Estimates, from a fitted model

Columns: ML-estimated volume per atom [Å³]; ML-estimated formation enthalpy [eV atom⁻¹]; ML-estimated bulk modulus B [gigapascals]
SrSn2Pd 25 -0.71 58
GeIrS$_{0.04}$Te$_{0.96}$ 19.6 -0.42 139
Li$_3$Nb$_5$H$_{24}$Se$_{26}$ (P$\bar{1}$, triclinic) 19.6 -0.39 12.3
Mn$_6$Yb$_{16}$Ge$_7$ 24 -0.54 53
NaAl4AgHgSe8 25 -0.9 37.4
Cs$_2$TbBr$_4$ 41 -2.1 13.9
K2HgC3.9Si0.1N4 24 0.01 12.5
NbAgGeO$_5$ 12.8 -2.0 98
TlSb$_5$TeO$_{11}$F 16.0 -1.5 46.3
Ca$_3$Mo$_2$V$_3$O$_{12}$ 11.6 -2.7 139
Ba$_4$AlB$_{10}$H$_7$O$_{24}$ 10.5 -2.6 49.6
FeCa$_2$(CN)$_6$ 15.9 -0.27 38.2
Cl11Se3Ir 27 -0.48 11.2
CaZnTeH$_2$O$_5$ 12.2 -1.7 45.2
Pr3BiO7 (Cmcm) 15.0 -2.9 132
Sr$_2$Ag$_2$Ga$_2$Br$_{10}$O 29 -1.5 22.5